ML estimates for possibly hypothetical materials.

Crystal	Space group	System	Functional	Remark	Result
CoP$_{6}$	R$\bar{3}$, No. 148	-	ML-r2SCAN	-	formation energy -0.2 eV per atom
monolayer ZrS3 on Ru(0001)	-	-	ML-r2SCAN+rVV10	-	unrelaxed W$_{sep}$ 3.0 J/m^2
La$_{2}$HfO$_{5}$	P3m1, No. 156	(10$\bar{1}$5) slab, from the bulk band edges	ML-HSE06	-	IP 6.3 eV
tetragonal CuAu(101) with an antifluorite Rh$_{2}$P(110) overlayer	-	-	ML-r2SCAN+rVV10	this method failed a lab check	work of separation W$_{sep}$ 2.8 J/m^2
amorphous Ti$_{0.81}$Ta$_{0.1}$Si$_{0.09}$	-	-	ML-r2SCAN	a learned potential made the glass; the modulus is about 15% above a fully relaxed glass's	modulus of elasticity in tension 106 GPa
AgHg$_{2}$AlS$_{4}$	I$\bar{4}$2m, No. 121	-	ML-r2SCAN	-	shear modulus G 16 GPa
CaBe2O3	Cmc21	neutral O vacancy, O-rich	ML-r2SCAN	-	defect formation energy 7.2 eV
SrAl$_{2}$Ge$_{2}$O$_{8}$	P$\bar{3}$c1, No. 165	-	ML-r2SCAN	-	effective hole mass 6 m₀
Zr$_{2}$Si/AlN(000$\bar{1}$) stack	-	-	ML-r2SCAN with HSE06 band edges	this method failed a lab check	n-SBH 2.0 eV
Re$_{3}$S$_{4}$Br	C2/m, No. 12	(110) slab	ML-r2SCAN+rVV10	-	IP 6.0 eV
RbBiTeSe	R3m, No. 160	temperature: 300	ML-r2SCAN+rVV10	-	κ$_{L}$ (avg., isotopically pure, 300 K, r2SCAN-BTE) 1.2 W/m·K
Ba$_{2}$Ag$_{6}$P$_{5}$	P6$_{3}$/mcm, No. 193	(10$\bar{1}$1) slab	ML-r2SCAN	-	WF 3.8 eV
Gd$_{7}$ZnSc$_{8}$O$_{16}$	R$\bar{3}$m, No. 166	-	ML-r2SCAN	-	compression modulus 118 GPa
CsSrCoF6	F-43m	-	ML-r2SCAN+U	without LO-TO splitting	top zone-centre optical mode 559 cm-1
orthorhombic Ag$_{5}$SbS$_{4}$(010) with a PbFCl-type LaSF(001) overlayer	-	-	ML-r2SCAN+rVV10	this method failed a lab check	work of separation W$_{sep}$ 0.5 J/m^2
P63mc AlN(10-10) on P42/mnm ZnSb2O6(100)	-	-	ML-r2SCAN+rVV10 with HSE06 band edges	-	VBM of the film relative to the substrate 1.1 eV